# Estimates from a network trained on simulations for known or invented materials (not calculations)

With ML-HSE, we obtain for Cr2V4Se9 (C2/c) a predicted band gap of 0.00 eV.

With ML-r²SCAN, we obtain for Sr2Au4SnAs3 (P-4m2) a plasma frequency of 3.65 eV.

Calculations on hexagonal Ti (0001) on orthorhombic Bi2TeO5 (100) with ML-r2SCAN+rVV10 (remark: this method failed a lab check) yield a work of separation of 5.41 J/m².

Calculations on the (010) surface of Ti3Al3In5Ag (Cmmm) with ML-r²SCAN yield an adsorption energy of N by r2SCAN of -1.07 eV.